Approximate values from a learned model for materials that may not exist (not simulated directly):

When orthorhombic ordered YIn₁.₅Ga₁.₅ (space group Pmmm) is calculated with ML-DFT (r2SCAN), the universal anisotropy index A^U is 0.066. We ran ML-DFT (r2SCAN) on trigonal YHf₆Al₃Fe₂Pt₆ (space group P-3m1) and found that its solar absorptance of an opaque sample is 47.6 %.